## calcium metaborate-I, Ge_B center, growth conditions giving the lowest defect formation energy
ML-r2SCAN with HSE06 band edges results
remark: further charges may be stable
formation energy with Fermi level in mid gap: 2.03 eV

## ThZr7O8Se8 [R3], V_Zr center, growth conditions giving the lowest defect formation energy
ML-r2SCAN with HSE06 band edges results
remark: further charges may be stable
formation energy with Fermi level in mid gap: 3.05 eV

## In4Hf3O12 [P1], In_i center, growth conditions giving the lowest defect formation energy
ML-r2SCAN with HSE06 band edges results
remark: further charges may be stable
formation energy with Fermi level in mid gap: 0.68 eV

## Ca2MgS3 [Immm], V_S center, growth conditions giving the lowest defect formation energy
ML-r2SCAN with HSE06 band edges results
remark: further charges may be stable
formation energy with Fermi level in mid gap: 0.08 eV

## Hf3SnO8 [P2], Cl on O's site, in the growth that favours it most
ML-r2SCAN with HSE06 band edges results
remark: further charges may be stable
formation energy with Fermi level in mid gap: 1.71 eV

## silicon disulfide (SiS2) [I-42d], P_Si center
an ML model of the study of a defect (r2SCAN, against HSE06's band edges) results
remark: further charges may be stable
defect's formation energy in mid-gap, under the growth that favours it: 0.72 eV

## CuBeGaSe3 [Cc], Ga on Be's site, in the growth that favours it most
ML-r2SCAN with HSE06 band edges results
remark: further charges may be stable
formation energy with Fermi level in mid gap: 0.62 eV

## BaY2O4 [Pnma], La on Ba's site, in the growth that favours it most
ML-r2SCAN with HSE06 band edges results
remark: further charges may be stable
formation energy with Fermi level in mid gap: -1.51 eV

## Sr2Mg3F10 [Cm], Sr on Mg's site, in the growth that favours it most
ML-r2SCAN with HSE06 band edges results
remark: further charges may be stable
formation energy with Fermi level in mid gap: 1.19 eV

## spinel TiGe2N4, V_N center, growth conditions giving the lowest defect formation energy
ML-r2SCAN with HSE06 band edges results
remark: further charges may be stable
formation energy with Fermi level in mid gap: 1.60 eV

## CdGeAsP [I212121], Li_Cd center, growth conditions giving the lowest defect formation energy
ML-r2SCAN with HSE06 band edges results
remark: further charges may be stable
formation energy with Fermi level in mid gap: 0.41 eV

## K9Na3Cu3AgF24 [Cm], interstitial Cu, in the growth that favours it most
ML-r2SCAN with HSE06 band edges results
remark: further charges may be stable
formation energy with Fermi level in mid gap: 0.64 eV

## Sr5ZrTi4O15 [Cm], Sr vacancy, in the growth that favours it most
ML-r2SCAN with HSE06 band edges results
remark: further charges may be stable
formation energy with Fermi level in mid gap: 1.20 eV

## Cu2HgSiTeS3 [Cm], S_i center, growth conditions giving the lowest defect formation energy
ML-r2SCAN+rVV10 with HSE06 band edges results
remark: further charges may be stable
formation energy with Fermi level in mid gap: 2.06 eV

## La2ZrO5 [R-3m], V_O center
an ML model of the study of a defect (r2SCAN, against HSE06's band edges, with one trapped carrier's self-interaction removed) results
remark: further charges may be stable
defect's formation energy in mid-gap, under the growth that favours it: -2.07 eV

## BeSe2O5 [P-1], interstitial H
an ML model of the study of a defect (r2SCAN, against HSE06's band edges) results
remark: further charges may be stable
defect's formation energy in mid-gap, under the growth that favours it: 1.12 eV